Approximate values from a learned model for real and hypothetical materials (not calculations).

ML-DFT (r2SCAN) run on Pt9Fe2Mn (104) in P4/mmm, #123 finished: adsorption energy E_ads of H at the r2SCAN level = -0.60 eV